calcium phosphide CaP2 [Imma], (101)-oriented surface
functional: ML-r2SCAN meta-GGA
work function: 3.56 eV